Formula & Theory & Remark & Band offset CBM(second layer) − CBM(first layer) [eV] \\
\hline
junction between AlAs$_{0.5625}$Sb$_{0.4375}$ and Cd$_{0.125}$Mg$_{0.875}$S$_{0.9375}$Se$_{0.0625}$, pseudomorphic on GaAs$_{0.1875}$Sb$_{0.8125}$(001) & ML-HSE06 + spin-orbit coupling & this method failed a lab check & -0.10 \\
Hg0.1875Zn0.8125Se/InP on InP(001) & ML-HSE06 + spin-orbit coupling & this method failed a lab check & 0.05 \\
ZnO/Al0.5625Ga0.4375N on GaN(0001) & ML-HSE06 + spin-orbit coupling & this method failed a lab check & 1.05 \\
junction between Zn$_{0.1875}$Cd$_{0.8125}$Se and AlSb, pseudomorphic on ZnTe(001) & ML-HSE06 + spin-orbit coupling & this method failed a lab check & 1.20 \\
In0.625Al0.125Ga0.25Sb/InSb on In0.75Al0.25Sb(110) & ML-HSE06 + spin-orbit coupling & this method failed a lab check & 0.03 \\
AlAs0.625P0.375/In0.375Al0.625As0.5625Sb0.4375 on InP(001) & ML-HSE06 + spin-orbit coupling & this method failed a lab check & 0.49 \\
junction between Hg$_{0.25}$Cd$_{0.6875}$Mg$_{0.0625}$Te and AlSb, pseudomorphic on InSb(001) & ML-HSE06 + spin-orbit coupling & this method failed a lab check & 0.53 \\
junction between Hg$_{0.5}$Mg$_{0.5}$S and Si$_{0.8125}$Ge$_{0.1875}$, pseudomorphic on ZnS$_{0.4}$Te$_{0.6}$(110) & ML-HSE06 + spin-orbit coupling & this method failed a lab check & 0.19 \\